Approximate values from a learned model for known or invented materials (not simulated directly)

ML-r²SCAN with HSE06 band edges run on YPO₄ (I4₁/amd), Tm-for-Y substitution (TmY), in the growth environment that most promotes this defect (remark: further charges may be stable) finished: formation energy for E_F in the middle of the band gap = 0.14 eV
an ML model of the study of a defect (r²SCAN+rVV10, against HSE06's band edges) run on Zn₄Te₃Se (P-43m), Sb-for-Te substitution (SbTe) (remark: further charges may be stable) finished: E_form (mid-gap Fermi level, growth conditions favoring the defect) = 0.39 eV
ML-r²SCAN with HSE06 band edges run on LaTiVO₆ (Cm), Ti monovacancy (v_Ti), in the growth environment that most promotes this defect (remark: further charges may be stable) finished: formation energy for E_F in the middle of the band gap = 4.49 eV
ML-r²SCAN+rVV10 with HSE06 band edges run on As₂S₃ (P2₁/c), Se-for-As substitution (SeAs), in the growth environment that most promotes this defect (remark: further charges may be stable) finished: formation energy for E_F in the middle of the band gap = 1.08 eV